Neural-network predictions for known or invented materials (not first-principles results):

Task: estimate the ML-r2SCAN result for amorphous Fe77Al16Ta7 (remark: a learned potential made the glass).
Answer: mass density ρ_m 7.83 g cm⁻³

Q: What does ML-r2SCAN give for PbPd3 (P4/nmm)?
A: The modulus of rigidity is 42.6 GPa.

Task: estimate the ML-r2SCAN result for the (010) surface of MnMoCa2O5 (Ima2).
Answer: surface energy σ 1.14 J/m^2

Q: What does ML-r2SCAN give for the IrRu/amorphous Al2O3 interface (remark: a learned potential made the glass; this method failed a lab check)?
A: The Φ_m,eff is 4.66 eV.

Task: estimate the ML-r2SCAN+rVV10 result for the Pd(111)/monolayer antimonene contact.
Answer: unrelaxed interfacial cleavage energy 2.09 J/m^2

Q: What does ML-DD-RSH-CAM give for the Ba_Rb defect in CdRbBO3 (P213) (remark: further charges may be stable)?
A: The (0/+) level relative to the valence band maximum is 6.00 eV.

Q: What does ML-DD-RSH-CAM with spin-orbit coupling give for Cs4Re6C4N4S9 (P-1)?
A: The estimated E_gap is 2.91 eV.

Q: What does ML-DD-RSH-CAM give for a vanadium-on-La antisite defect in VLaO4 (P2/c) (remark: further charges may be stable)?
A: The (0/+) level relative to the valence band maximum is 2.38 eV.

Task: estimate the ML-HSE06 with spin–orbit coupling result for the CdSSe (Se fraction 0.6875)–MgSeTe (Te fraction 0.25) heterointerface, strained to Zn0.375Cd0.625Se (001) (remark: this method failed a lab check).
Answer: VBO (CdS0.3125Se0.6875 − MgSe0.75Te0.25) 0.07 eV

Task: estimate the ML-r2SCAN result for NbMgGe (P4/nmm).
Answer: formation energy per atom -0.36 eV atom⁻¹

Task: estimate the ML-HSE06 result for KAg7P8O28 (C2).
Answer: estimated E_gap 1.16 eV

Q: What does ML-r2SCAN with HSE06's shift give for amorphous Al73La27 oxynitride with 49% N (remark: a learned potential made the glass; this method failed a lab check)?
A: The estimated Tauc-plot optical bandgap is 3.94 eV.